Surrogate-model predictions for real and hypothetical materials (not simulated directly)

* Tl2S3 (thallic sulfide) in P6_1, F_S: ML-HSE (remark: further charges may be stable) (0/+) donor level above the valence band 1.21 eV
* GeS2 (germanium(IV) sulfide) in I-42d, F_i: an ML model of the study of a defect (r²SCAN, against HSE06's band edges) (remark: further charges may be stable) defect formation energy for a midgap Fermi level, minimized over the allowed atomic chemical potentials 1.14 eV
* Pd(111) on SnO2(101) (rutile structure): ML-r²SCAN+rVV10 with HSE06 band edges n-type Schottky barrier 0.36 eV
* MgCo2P4O14 in P1: ML-r²SCAN+U hole eff. mass 8.2 m₀